Predictions of a model fitted to DFT for real and hypothetical materials:

Calculations on hexagonal MnNb₃Se₆ (manganese niobium selenide) (space group P6₃22) with ML-r²SCAN yield a longitudinal sound velocity of 4.36 km s⁻¹.
With ML-r²SCAN, we obtain for rhombohedral Sc₄Au₃F (scandium gold fluoride) (space group R3̄m) a longitudinal sound velocity of 4.12 km s⁻¹.
With ML-r²SCAN, we obtain for monoclinic Sr-Sn compound Sr₂Sn₃ (space group C2/m) a longitudinal sound velocity of 3.39 km s⁻¹.
With ML-r²SCAN, we obtain for tetragonal Rh-Pt-Bi compound Rh₄Pt₄Bi (space group I4/mmm) a longitudinal sound velocity of 4.43 km s⁻¹.
Calculations on CoBeSi (space group Cmcm) with ML-r²SCAN yield a longitudinal sound velocity of 8.16 km s⁻¹.
With ML-r²SCAN, we obtain for cubic Na₃AgO (sodium silver oxide) (space group Pm3̄m) a longitudinal sound velocity of 4.17 km s⁻¹.
With ML-r2SCAN+rVV10, we obtain for trigonal AlSiAsSe (space group P3m1) a longitudinal sound velocity of 4.06 km s⁻¹.
With ML-r²SCAN, we obtain for monoclinic Rh-Pt-Pd compound Rh₆PtPd (space group C2/m) a longitudinal sound velocity of 5.70 km s⁻¹.